Provenance: each value below was estimated by a machine-learned model emulating the named method, and none was calculated or measured. Some random noise has been added.

The table lists the ML-predicted r2SCAN interface segregation energy for an interstitial W atom in the interfacial region of In/Si(111) (remark: an idealized interface) as -1.3 eV.
Estimated energy of segregation (dopant at the optimal interface site minus dopant in the semiconductor) for the CoSi2 (fluorite type)/Si(110) heterointerface hosting substitutional Zn on the Si site (remark: an idealized interface) (ML-predicted r2SCAN): -1.28 eV.
The ML-predicted r2SCAN result for the dopant segregation energy (best interface site relative to the semiconductor interior, negative if the interface is preferred) of the Sb/Ge(110) heterointerface hosting the Se-on-Ge substitution (remark: an idealized interface) is about -1.7 eV.
The entry for the NbGe2/Si(111) interface with a substitutional Te atom (remark: an idealized interface) records the ML-predicted r2SCAN segregation energy (negative when the best interface site is more stable than a site inside the semiconductor) as about -3.2 eV.
